Q: What does ML-DFT (r2SCAN) give for the (103) surface of Ca3Co2Rh in P4/mmm?
A: The adsorption energy of O by r2SCAN is -2.28 eV.

Q: What does ML-r2SCAN with hybrid band edges give for amorphous Ga0.8Ca0.2O1.4 on GaN (remark: a learned potential made the glass; this method failed a lab check)?
A: The electron barrier is 0.62 eV.